Estimated by a model fitted to DFT

CuPd(110) on MoO2(100) (tugarinovite structure) by ML-estimated r2SCAN+rVV10 (remark: this method has passed no lab check, and failed one on pairs that react) → work of separation 1.63 J/m²
film of tetragonal Ta5Ge3(110) on rhombohedral Ga2O3(01-12) by ML-estimated r2SCAN+rVV10 (remark: this method failed a lab check: work of separation) → work of separation 2.75 J/m²
film of rhombohedral NaInS2(10-14) on cubic RbBr(100) by ML-estimated r2SCAN+rVV10 → work of separation 0.28 J/m²
film of orthorhombic Ga(111) on orthorhombic NiB(010) by ML-estimated r2SCAN+rVV10 → work of separation 2.22 J/m²
P63/mmc Mg(10-10) on Cmcm SrSn(001) by ML-estimated r2SCAN+rVV10 → work of separation 1.04 J/m²
Cmcm FeAl6(001) on Cmc21 K2S3(110) by ML-estimated r2SCAN+rVV10 (remark: this method failed a lab check: work of separation) → work of separation 1.27 J/m²
film of rhombohedral Mo3Te4(10-11) on cubic BaTe(100) by ML-estimated r2SCAN+rVV10 (remark: this method failed a lab check: work of separation) → work of separation 0.62 J/m²
film of hexagonal Ti2AlC(0001) on monoclinic BiS2(110) by ML-estimated r2SCAN+rVV10 (remark: this method failed a lab check: work of separation) → work of separation 4.09 J/m²